Formula & Symmetry & Method & Electron effective mass m* [m0] \\
\hline
LiHg2ScF8 & C2/m & ML-r²SCAN & 0.65 \\
Cu3ScGaO6 & R3m & ML-r²SCAN & 2.40 \\
Ag2MgSiSe4 & I-4 & ML-r2SCAN+rVV10 & 0.183 \\
Si15H13ClN2O2 & P-1 & ML-r2SCAN+rVV10 & 2.13 \\